Estimates, from a fitted model

For each compound: ML-estimated band gap [eV]; ML-estimated thermal conductivity [W m⁻¹ K⁻¹]; ML-estimated dielectric constant
Fe1.385Y1.385Ga0.12O4 | 2.09, 4.59, 24
NaCuV3O9 | 1.80, 2.09, 10
CdAs1.8N0.2 | 0.92, 1.62, 18
Sr2BaTeO6 | 4.09, 1.53, 14
Cd1.8Zn0.2GaAgS4 | 2.30, 1.38, 9
Ga1.4Tl0.6S2.2 | 2.96, 1.18, 14
Cs2BaGe3Te8 | 1.09, 0.442, 11
CsTl0.846Li0.054Cl3 | 2.50, 0.456, 10
Ag2Cd(SnSe3)2 | 1.15, 0.53, 15
BaSiHgS4 | 3.36, 0.68, 12
Cd0.87Cu0.13O [Fm-3m] | 2.16, 4.20, 16
KTlP2Se6 | 2.10, 0.63, 14
tetragonal sulfur monoxide [No. 131] | 3.47, 4.87, 4.5
C4H19Rb19Hg7N4O19 | 2.95, 0.68, 7.5
Na14Cu2O9 | 2.01, 3.12, 8
CaPd3S4 | 0.64, 3.16, 16
Ba1.2CaSr0.8B6O12 | 6.33, 2.79, 7.2
ScCu0.25Ag0.75S2 | 1.93, 1.15, 17
BaLiAs | 1.31, 2.04, 19
antimony phosphide | 0.82, 9.2, 34
As0.11P0.89 | 0.30, 10.3, 13
CsSnF2.9Br0.1 | 3.99, 0.69, 10
LiIn0.22Ga0.78Te2 | 1.89, 2.75, 9
cubic Eu0.3Ba0.7O [No. 225] | 2.04, 1.61, 31